Estimates, from a fitted model

ML-estimated average atomic volume [Å³]
Ba4BrF7 is 20
Cs4Mg10Ga4As11P is 26
Mn0.45Eu2.55SiO is 22
RbSrPSe4 is 31
Eu9Mg2Be4Ga6As16 is 23
LaCo3B2 is 11.8
Pr2Ni2HgS6 is 20
Y2Na2TeGa2O10 is 12.3
SbCoO3 is 11.9
BS3O3F15 is 13.9
CdH14Cl4O18 is 11.0
HoCoP is 16.2
BaMnW2O9 is 13.5
K2SiH12Rh2O12 is 9.6
CsTiRe2O7 is 14.6
Yb3VCd3Pt6 is 18.1